Estimated by a model fitted to DFT

ML-estimated HSE06 run on ceria (CeO2) [Fm-3m], B on Ce's site next to B on Ce's site (remark: shallow levels aren't counted) finished: (2−/4−) defect level below the bottom of the conduction band = 0.11 eV